Approximate values from a learned model for known or invented materials

With ML-r2SCAN, we obtain for Ba4YHoMg4 (P42/n, tetragonal) (remark: probably metallic, and in good metals electrons carry most of the heat) a minimum lattice contribution to the thermal conductivity of 0.31 W/mK.